{"compound": "AgNbO3/Sr0.5Pb0.5HfO3 heterojunction, coherently strained to (001)-oriented KNbO3", "method": "an ML model of a dielectric-dependent hybrid with spin–orbit coupling", "remark": "this method failed a lab check", "ΔEc (second layer relative to the first layer) [eV]": 1.71}
{"compound": "β-In0.5Ga1.5O3/β-Al0.75Ga1.25O3 on β-Ga2O3(010)", "method": "an ML model of a dielectric-dependent hybrid with spin–orbit coupling", "remark": "this method failed a lab check", "ΔEc (second layer relative to the first layer) [eV]": 1.27}